Machine-learning estimates, not calculations

The (Sn(Si)–Y(Si)) defect complex in β-silicon nitride was studied in estimated HSE06, where its E_b (energy released on pairing) for (Sn(Si)-Y(Si))^+ formed from Sn(Si)^0 + Y(Si)^+ equals 0.2 eV.
Carbon-vacancy-assisted migration of carbon-site lanthanum in hexagonal SiC (silicon carbide) (P63mc, No. 186) (4H, q = -2) was studied in ML-predicted r²SCAN, where its migration barrier equals 4.41 eV.